Surrogate-model predictions for materials that may not exist (not calculations):

[ML-r2SCAN+rVV10] FHfP (R3m): SOC-corrected cohesive energy = 5.9 eV atom⁻¹
[ML-r²SCAN] Au8Hf2NbSc (R3m): SOC-corrected cohesive energy = 4.7 eV atom⁻¹
[ML-r²SCAN] SrCr4Cu3Sn2Rh10 (Cmmm): SOC-corrected cohesive energy = 4.5 eV atom⁻¹
[ML-r²SCAN] GeMo6S8 (R-3): SOC-corrected cohesive energy = 4.8 eV atom⁻¹
[ML-r²SCAN] Cu2Hf3Ta (Fmm2): SOC-corrected cohesive energy = 5.7 eV atom⁻¹
[ML-r²SCAN] Au3La2Zn5 (Ibam): SOC-corrected cohesive energy = 3.2 eV atom⁻¹
[ML-r2SCAN+rVV10] Ba3Nd8Pt3RhTe (P-3): SOC-corrected cohesive energy = 4.8 eV atom⁻¹
[ML-r²SCAN] AuSn6Y2 (Cmmm): SOC-corrected cohesive energy = 3.8 eV atom⁻¹
[ML-r²SCAN] GaLa2Si (P21/m): SOC-corrected cohesive energy = 4.5 eV atom⁻¹
[ML-r2SCAN+rVV10] Si9H6IAsO (P21/c): SOC-corrected cohesive energy = 3.8 eV atom⁻¹
[ML-r2SCAN+rVV10] Ca2RhS (P63/mmc): SOC-corrected cohesive energy = 4.5 eV atom⁻¹
[ML-r²SCAN] Hf2Ir3Ru3 (P2/c): SOC-corrected cohesive energy = 6.8 eV atom⁻¹
[ML-r²SCAN] SbScV (Pnma): SOC-corrected cohesive energy = 4.4 eV atom⁻¹
[ML-r²SCAN] PdPt6B3 (P1): SOC-corrected cohesive energy = 5.6 eV atom⁻¹
[ML-r²SCAN] Ag2IrPt9Ti2 (P4/mmm): SOC-corrected cohesive energy = 5.3 eV atom⁻¹
[ML-r²SCAN] Y2Sr3Sn5 (Cmc21): SOC-corrected cohesive energy = 3.6 eV atom⁻¹
[ML-r²SCAN] La2Sb3ScTe3 (R32): SOC-corrected cohesive energy = 4.1 eV atom⁻¹
[ML-r²SCAN] Ag3AuBa6 (P21/m): SOC-corrected cohesive energy = 2.8 eV atom⁻¹
[ML-r²SCAN] In3Mo2Ta4Y3 (C2/c): SOC-corrected cohesive energy = 5.2 eV atom⁻¹
[ML-r²SCAN] In4Au2CBr (P-3m1): SOC-corrected cohesive energy = 3.2 eV atom⁻¹
[ML-r2SCAN+rVV10] Cl2I4Rb2Ta (C2/m): SOC-corrected cohesive energy = 3.3 eV atom⁻¹
[ML-r²SCAN] Nb3Te2 (Aem2): SOC-corrected cohesive energy = 5.1 eV atom⁻¹
[ML-r²SCAN] Au2InSr (Fm-3m): SOC-corrected cohesive energy = 3.4 eV atom⁻¹
[ML-r²SCAN] Au4LaMg2Yb (P4/mmm): SOC-corrected cohesive energy = 3.7 eV atom⁻¹